Rough figures, taken from calculations and perturbed at random

Task: estimate the approximate HSE06 result for a nearest-neighbor pair of a hafnium atom occupying an aluminum site and carbon replacing a nitrogen atom in wurtzite AlN (P63mc).
Answer: binding energy (positive if they attract) (between neutral defects) 4.03 eV

Q: What does approximate HSE06 give for the first-neighbour pair formed by one Ga atom in place of a host Al atom and the V_O defect in alpha-Al2O3 (R-3c)?
A: The +2/0 thermodynamic level below the CBM is 4.48 eV.